Estimates, from a fitted model

ML-estimated energy gap [electron volts]
La$_{0.08}$SiSb$_{0.92}$Te$_{3}$: 0.61
Rb$_{2}$BaGe$_{2}$S$_{6}$: 3.16
BaNb2As2O11: 3.37
IF3: 3.13
cadmium mercury gallium sulfide (Cd$_{0.92}$Hg$_{0.08}$Ga$_{2}$S$_{4}$): 3.33
Na0.63K0.37AsSe2: 1.93
Ag2CdSiSe4: 2.01
Cu$_{0.515}$Ag$_{0.4712}$Na$_{0.0248}$In$_{1.023}$Te$_{1.966}$: 0.93
Ca$_{2}$TmSbO$_{6}$: 4.17
Rb(SbS2)2: 1.95
V2PdS6: 0.56
Ba$_{3}$As$_{6}$N$_{8}$O$_{6}$: 3.76
gallium indium arsenide (Ga$_{0.06}$In$_{0.94}$As): 0.46
sodium gallium tin oxide (NaGaSn$_{2}$O$_{6}$) [C2/c]: 3.93
K$_{2}$TcClO$_{2}$F$_{5}$ [Cmcm]: 2.69
AgAlGeS4 [Fdd2]: 3.04
Sr2InPO6 [Fm-3m]: 4.53
Zn$_{3}$(AsS$_{4}$)$_{2}$: 2.39
Fe2(MoO4)3: 2.15
Al$_{3}$SbSe$_{3}$: 2.06
Cu5Ta2O10: 2.17
silver gallium tin sulfide (AgGa$_{0.96}$Sn$_{0.04}$S$_{2}$): 2.64
calcium indium selenide (CaIn$_{2}$Se$_{4}$): 2.16
KCe(WO$_{3}$)$_{2}$: 0.92
Cs$_{3}$I$_{0.12}$Sb$_{1.88}$Br$_{9}$: 2.46
Al2RuC4ClO7: 3.95
iron potassium oxide (Fe$_{2}$K$_{2}$O$_{3}$): 1.81
tin indium selenide (Sn$_{0.84}$In$_{0.16}$Se) [Fm$\bar{3}$m]: 0.51
CsAlZn2I2O3: 5.21
V$_{2}$Mn$_{4}$S$_{6}$O$_{21}$: 3.00
K$_{0.01}$Tl$_{5.99}$CuTe$_{2}$O$_{10}$: 2.29
cesium sodium lutetium iodide (Cs$_{2}$NaLuI$_{6}$): 4.15